ML-r2SCAN+U predicts that Ni and Ga on each other's sites in NiGaO3 (Pnma) (charge: 0) has an energy to exchange two nearby atoms of 0.57 eV.